Estimated by a model fitted to DFT

estimated HSE06 predicts that P on C's site next to Sb on C's site in 3C-SiC (F-43m) has a complex binding energy (Fermi level at the conduction band minimum, isolated defects minus complex) of -0.6 eV.